Output of a DFT surrogate for known or invented materials (not simulated directly).

formula & symmetry & theory & remark & result \\
\hline
a-Mg$_{0.36}$Ta$_{0.35}$Ge$_{0.22}$Ti$_{0.07}$O$_{1.81}$ & - & ML-hybrid DFT (HSE06) & a learned potential made the glass & estimated E$_{g}$ including tail states 4.72 eV \\
Be$_{2}$CsO$_{10}$P$_{3}$(11$\bar{3}$) surface & C2/c & ML-DFT (r2SCAN) & - & E$_{vac}$ − E$_{VBM}$ 7.32 eV \\
AlCu$_{4}$Pt$_{4}$ & I4/mmm & ML-DFT (r2SCAN) & - & formation energy per atom -0.38 eV/atom \\
CrTiV$_{2}$(100) surface & F$\bar{4}$3m & ML-DFT (r2SCAN) & - & workfunction 3.59 eV \\
ZrSe$_{2}$ monolayer supported on Os(10$\bar{1}$0) & - & ML-r2SCAN+rVV10 with HSE06 band edges & this method failed a lab check & n-type barrier height 0.43 eV \\
B$_{10}$C$_{3}$Lu$_{3}$Ni$_{6}$U$_{2}$ & I$\bar{4}$2m & ML-DFT (r2SCAN) & - & rigidity modulus 115 GPa \\
TaSe$_{3}$(001) on cubic ZnS(110) & - & ML-r2SCAN+rVV10 with HSE06 band edges & this method failed a lab check & n-type barrier height 2.21 eV \\
GeSn$_{4}$Y$_{3}$ & Amm2 & ML-hybrid DFT (HSE06) & - & estimated bandgap energy 0.00 eV \\